| Compound | Space group | Case | Theory | Remark | Result |
|---|---|---|---|---|---|
| Gd2BiO2 (001) contact on SnO (001) | - | - | ML-r2SCAN+rVV10 with HSE06 band edges | this method failed a lab check; 4f levels left out | electron barrier -0.13 eV |
| LiLaCu4 | F-43m | - | ML-r2SCAN meta-GGA | - | shear modulus 24.8 GPa |
| NaLuRuH6 | F-43m | at 300 kelvin | ML-r2SCAN meta-GGA | - | isotopically pure lattice thermal conductivity 9.1 W/(m K) |
| La3ScIn3Si2 | P-62m | - | ML-r2SCAN meta-GGA | - | formation energy -0.69 eV/atom |
| CoAlZnO6 | P-31c | - | ML-r2SCAN+U | - | plasma frequency 1.64 eV |
| MoSi2N4 | P63/mmc | (0001) surface | ML-r2SCAN+rVV10 | - | ionization energy 5.42 eV |
| ScAm6O12 | P-31m | - | ML-r2SCAN meta-GGA | - | bulk modulus 159 GPa |
| RhIn5Ir4 | C2 | - | ML-r2SCAN meta-GGA | - | plasma frequency 3.97 eV |
| Y4Te3Se2S2 | C2/m | neutral S vacancy, S-rich | ML-r2SCAN+rVV10 | - | formation energy 4.76 eV |
| Bi(0001) on LaAlO3(10−10) (rhombohedral perovskite structure) | - | - | ML-r2SCAN+rVV10 | this method failed a lab check | work of separation 0.35 J/m² |
| Ti3AlC2 on H-terminated diamond(110) | - | - | ML-r2SCAN with HSE06 band edges | this method failed a lab check | electron barrier 4.91 eV |
| NaF3 | P-3c1 | - | ML-r2SCAN+rVV10 | - | bulk modulus 30.8 GPa |
| RbTbSe2 (0001) on a K3OI (110) substrate | - | - | ML-r2SCAN+rVV10 with HSE06 band edges | 4f levels left out | valence offset (film less substrate) -0.23 eV |
| Ru | P63/mmc | dilute P solute | ML-r2SCAN meta-GGA | - | heat of solution from its element 0.13 eV |
| SiPt3O8 | Immm | - | ML-r2SCAN meta-GGA | - | bulk modulus 260 GPa |
| Th2S | P6_3/mmc | - | ML-r2SCAN meta-GGA | without LO-TO splitting | highest zone-center phonon frequency 231 cm-1 |